{"compound": "La3Sc4In2Co4Pd4", "space_group": "P-3m1", "method": "ML-r²SCAN", "ħω_p (intraband, unscreened) [eV]": 2.24}
{"compound": "Sc4AlBeN2", "space_group": "P4mm", "method": "ML-r²SCAN", "ħω_p (intraband, unscreened) [eV]": 3.35}
{"compound": "SrNiGe3", "space_group": "I4mm", "method": "ML-r²SCAN", "ħω_p (intraband, unscreened) [eV]": 4.83}
{"compound": "Mn5RhPt4", "space_group": "P4/mmm", "method": "ML-r²SCAN", "ħω_p (intraband, unscreened) [eV]": 3.18}
{"compound": "Ta4BP", "space_group": "P4/mcc", "method": "ML-r²SCAN", "ħω_p (intraband, unscreened) [eV]": 3.63}
{"compound": "La5Cu4RhAl15", "space_group": "I4mm", "method": "ML-r²SCAN", "ħω_p (intraband, unscreened) [eV]": 3.59}
{"compound": "YGa3Sn3", "space_group": "Imma", "method": "ML-r²SCAN", "ħω_p (intraband, unscreened) [eV]": 5.63}
{"compound": "La3Ti8V6Si3Sb6", "space_group": "P4/mmm", "method": "ML-r²SCAN", "ħω_p (intraband, unscreened) [eV]": 1.90}
{"compound": "CaLa2MgCo", "space_group": "P4/mmm", "method": "ML-r²SCAN", "ħω_p (intraband, unscreened) [eV]": 3.05}
{"compound": "ZrTi2Ni", "space_group": "P4/mmm", "method": "ML-r²SCAN", "ħω_p (intraband, unscreened) [eV]": 3.73}
{"compound": "CaLaGe5Pt3", "space_group": "P3m1", "method": "ML-r²SCAN", "ħω_p (intraband, unscreened) [eV]": 3.82}
{"compound": "Mg6AlNi2Ru4Rh3", "space_group": "I-4m2", "method": "ML-r²SCAN", "ħω_p (intraband, unscreened) [eV]": 4.11}
{"compound": "Te3Ta2Ga3", "space_group": "P6_3/mcm", "method": "ML-r²SCAN", "ħω_p (intraband, unscreened) [eV]": 2.09}
{"compound": "CaScAg2Al4", "space_group": "Amm2", "method": "ML-r²SCAN", "ħω_p (intraband, unscreened) [eV]": 3.44}
{"compound": "Y6Al12Ga3Pt16", "space_group": "P63/mmc", "method": "ML-r²SCAN", "ħω_p (intraband, unscreened) [eV]": 2.92}
{"compound": "MoPdAg2", "space_group": "P-1", "method": "ML-r²SCAN", "ħω_p (intraband, unscreened) [eV]": 5.04}